Surrogate-model predictions for materials that may not exist (not simulated directly)

ML-r²SCAN predicts that K2AlIrO6 [Pn-3] has a solar absorptance of an opaque sample of 70 %. ML-r²SCAN predicts that USTe [P4/nmm] has a solar absorptance of an opaque sample of 63 %. ML-r²SCAN predicts that LaZrCu2 [P4/mmm] has a solar absorptance of an opaque sample of 42 %. ML-r²SCAN gives Sr5Al [Cmmm] a solar absorptance of an opaque sample of 39 %. ML-r²SCAN+rVV10 gives La3SbN [Cmmm] a solar absorptance of an opaque sample of 55 %. ML-r²SCAN predicts that ZrTi3As2O2 [P3m1] has a solar absorptance of an opaque sample of 45 %. ML-r²SCAN gives Ru5Co4 [I4/mmm] a solar absorptance of an opaque sample of 25 %. ML-r²SCAN gives LaPd3 [R-3m] a solar absorptance of an opaque sample of 45 %. ML-r²SCAN predicts that MgOsSi3 [I4mm] has a solar absorptance of an opaque sample of 45 %. ML-r²SCAN predicts that HfMnAg4 [P4/mmm] has a solar absorptance of an opaque sample of 43 %. ML-r²SCAN gives Sr2Pt2Ge [Fdd2] a solar absorptance of an opaque sample of 47 %. ML-r²SCAN gives Ca2ScNi9 [P4/mmm] a solar absorptance of an opaque sample of 39 %. ML-r²SCAN predicts that YPt2Ga3 [P6/mmm] has a solar absorptance of an opaque sample of 40 %. ML-r²SCAN gives NbZn3 [I4/mmm] a solar absorptance of an opaque sample of 51 %. ML-r²SCAN predicts that Y2Ir5In4 [Fmmm] has a solar absorptance of an opaque sample of 41 %. ML-r²SCAN predicts that Au4SrSn12 [Im-3] has a solar absorptance of an opaque sample of 31 %. ML-r²SCAN gives CuInSn2 [R3m] a solar absorptance of an opaque sample of 21 %. ML-r²SCAN predicts that BaMn3Ge2 [P6_3/mmc] has a solar absorptance of an opaque sample of 56 %. ML-r²SCAN+rVV10 gives HfSc3Ti12Te18 [I4/mmm] a solar absorptance of an opaque sample of 58 %. ML-r²SCAN predicts that Sn2AgAl3Ga4 [Cm] has a solar absorptance of an opaque sample of 20 %. ML-r²SCAN predicts that MgZr12Pd2Ru3 [P4/mmm] has a solar absorptance of an opaque sample of 39 %. ML-r²SCAN predicts that TiCo3 [I4/mmm] has a solar absorptance of an opaque sample of 40 %. ML-r²SCAN gives Ca3YZr2Fe9Ge2As7 [R-3m] a solar absorptance of an opaque sample of 52 %. ML-r²SCAN gives GaAuSi [Cmcm] a solar absorptance of an opaque sample of 42 %. ML-r²SCAN predicts that Sc3Au2Sb [Amm2] has a solar absorptance of an opaque sample of 48 %. ML-r²SCAN predicts that Ca8Pt2Pd3 [Cmmm] has a solar absorptance of an opaque sample of 39 %. ML-r²SCAN gives ScAlZnGa3 [Fm-3m] a solar absorptance of an opaque sample of 25 %. ML-r²SCAN gives ZrIrSn2 [C222] a solar absorptance of an opaque sample of 47 %. ML-r²SCAN gives YRh2Ga2 [P4/nmm] a solar absorptance of an opaque sample of 38 %. ML-r²SCAN predicts that YRu2As2 [I4/mmm] has a solar absorptance of an opaque sample of 49 %. ML-r²SCAN predicts that Ga2ScSn [Pmmn] has a solar absorptance of an opaque sample of 31 %. ML-r²SCAN predicts that Sn2IrPd3Pt12S [R-3m] has a solar absorptance of an opaque sample of 31 %.